According to ML-r2SCAN+rVV10, the (010) surface of Cs2K6Ca9Te3Se10 (space group P21/c) has an ionization potential of 3.6 eV. At the ML-DFT (r2SCAN) level, the (1-10) surface of Na3VSiSe7 (space group P1) shows an ionization potential of 5.1 eV. At the ML-DFT (r2SCAN) level, a (0001)-oriented surface of BiGaO3 (space group P63/mmc, No. 194) shows an ionization potential of 5.6 eV. According to ML-r2SCAN+rVV10, a (001)-oriented surface of Mg2InTaN4 (space group I-42m, No. 121) has an ionization potential of 4.3 eV. At the ML-DFT (r2SCAN) level, a (01-12)-oriented surface of WMoSe3S (space group P3m1, No. 156) shows an ionization potential of 5.1 eV. According to ML-DFT (r2SCAN), a (211)-oriented surface of Sm2Ge2O7 pyrochlore (remark: 4f levels left out) has an ionization potential of 5.6 eV. According to ML-DFT (r2SCAN), a (111)-oriented surface of perovskite CeTaN3 (space group Pnma, No. 62) has an ionization potential of 4.9 eV. According to ML-r2SCAN+rVV10, the (011) surface of C7H10FO7PS (space group P-1) has an ionization potential of 6.6 eV. At the ML-r2SCAN+rVV10 level, a (0001)-oriented surface of KGeIO6 (space group P312, No. 149) shows an ionization potential of 5.4 eV. At the ML-r2SCAN+U level, a (100)-oriented surface of RbPbTe (space group Pnma, No. 62) shows an ionization potential of 3.0 eV. At the ML-r2SCAN+rVV10 level, the (110) surface of InGa2S3 (space group Pnnm) shows an ionization potential of 5.6 eV. According to ML-DFT (r2SCAN), a (10-10)-oriented surface of YGa(BO3)2 (space group R-3, No. 148) has an ionization potential of 7.6 eV.